At the ML-DFT-r2SCAN level, a-GaInSe (atomic ratio Ga:In:Se = 41:24:35) (remark: a learned potential made the glass) shows a static dielectric constant of 22.4.
According to ML-DFT-r2SCAN, PuSi2Ni (space group P-6m2) has a bulk modulus of 120 GPa.
At the ML-r²SCAN with HSE06 band edges level, a niobium-on-tantalum substitution in YTaTe4 (space group P2/c) (remark: further charges may be stable) shows a transition level above valence band (+1/0) of 0.13 eV.
According to ML-r²SCAN+rVV10 with HSE06 band edges, a film of TiW(110) [bcc (110)] on CaO2(001) (remark: this method failed a lab check) has an electron barrier of 2.77 eV.
According to ML-HSE06 + spin-orbit coupling, the InGaAs (25% In)/InGaP (62.5% In) interface, pseudomorphic on InP(001) (remark: this method failed a lab check) has an electron barrier from the first layer into the second of 0.36 eV.
According to ML-r²SCAN+rVV10, a Pm(0001)/CaAl4O7(110) stack, fit 2 (remark: this method failed a lab check) has a work of separation of 2.02 J/m².
According to ML-DFT-r2SCAN, a (100) slab of GdIrSi3 (space group I4mm) has a surface energy of 1.34 J/m².
According to ML-r²SCAN+rVV10, a PtSb(10-11)/LaPt2(111) stack, fit 2 (remark: this method failed a lab check) has a work of separation of 3.04 J/m².
At the ML-DFT-HSE06 level, an oxygen monovacancy in Cd2ScSbO6 (space group R3) (remark: further charges may be stable) shows a transition level above valence band (+1/0) of 2.57 eV.
At the ML-r²SCAN+rVV10 level, amorphous Zn38Si17Se19Te26 (remark: a learned potential made the glass) shows a density of 4.73 g/cm³.
At the ML-DFT-r2SCAN level, largely disordered ZrLa/a-ZrO2, with 2 interfacial O atoms per nm² (remark: a learned potential made the glass; this method failed a lab check) shows an effective work function of 3.46 eV.
At the ML-HSE06 + spin-orbit coupling level, AlSb/In0.875Ga0.125P on InAs(110) (remark: this method failed a lab check) shows a hole barrier from the first layer into the second of 0.51 eV.
At the ML-DFT-r2SCAN level, FeNbAl metallic glass (atomic ratio Fe:Nb:Al = 66:27:7) (remark: a learned potential made the glass) shows a density of 7.73 g/cm³.
At the ML model of a learned potential level, a-Mg20Al15.3Si7.2O57.4 shows a density of 2.80 g/cm³.
At the ML model of the study of a defect (r²SCAN, against HSE06's band edges) level, a carbon-on-sulfur substitution in LiAlS3O6Cl4 (space group Pnma) (remark: further charges may be stable) shows a defect's formation energy in mid-gap, under the growth that favours it of 3.02 eV.
At the ML-HSE06 + spin-orbit coupling level, the GeSn (12.5% Sn)/InGaAs (62.5% In) interface, pseudomorphic on InP(001) (remark: this method failed a lab check) shows a hole barrier from the first layer into the second of 0.60 eV.